Neural-network predictions for materials that may not exist (not first-principles results):

melt-quenched amorphous Ge₁₆Te₄₈Se₃₆ / ML-r2SCAN+rVV10 (remark: a learned potential made the glass) / energy of formation ΔEf -0.01 eV per atom
amorphous Si97Ti3 oxide / ML-r²SCAN (remark: a learned potential made the glass) / predicted band gap (tail states included) 4.50 eV
ScAsO₄ (scandium arsenate) in Pmmm, #47 / ML-r²SCAN / high-frequency dielectric constant ε∞ (r2SCAN) 3.94
MgMoO₄ (magnesium molybdate) in P2/c, #13 / ML-r2SCAN+rVV10 / modulus of rigidity 58 GPa
CaZrO₃ (calcium zirconate) in R3̄c, #167, Sb substitutional on O, in the growth that favours it most / ML-r2SCAN with HSE06 band edges (remark: further charges may be stable) / formation energy for EF in the middle of the band gap 3.90 eV
Ba₃YMg₃Sn₄ in C2/c, #15 / ML-HSE06 / predicted bandgap energy 0.00 eV
AgBa₃Ti₃NbO₁₂ in R3, #146 / ML-r2SCANh (remark: without LO-TO splitting) / top zone-centre optical mode 837 cm^-1
ScZrFe2 in Fm-3m, (110) surface / ML-RPBE / nitrogen adsorption energy calculated with the RPBE functional -2.11 eV